Surrogate-model predictions

compound & symmetry & case & functional & remark & result \\
\hline
zincblende SiC & - & boron-zinc pair (B_C–Zn_C) & surrogate HSE06 hybrid DFT & shallow levels aren't counted & charge-state transition level (+/0) referenced to the VBM 0.82 eV \\
m-HfO2 & - & beryllium-cadmium pair (Be_Hf–Cd_Hf) & ML-HSE06 hybrid DFT & - & E_b (energy released on pairing) for Be_Hf^× + Cd_Hf′ → (Be_Hf-Cd_Hf)′ 1.38 eV \\
Si & Fd-3m & Cd migration by the vacancy mechanism, diamond-cubic, on Si's site, paired with a vacancy of Si, charge -4 & ML-estimated HSE06 hybrid DFT & - & migration barrier 2.31 eV \\
α-GaN & - & selenium-silicon pair (Se_N–Si_Ga) & ML-HSE06 hybrid DFT & - & E_b (energy released on pairing) for neutral pair from neutral constituents -0.77 eV \\